# Surrogate-model predictions for possibly hypothetical materials

compound  theory  result
Ga(001) on a Fe(110) substrate  ML-r2SCAN+rVV10  work function difference (Ga minus Fe) -0.8 eV
Ti2C(100) on a 1T'-MoTe2(001) substrate  ML-r2SCAN+rVV10  work function difference (Ti2C minus MoTe2) -0.9 eV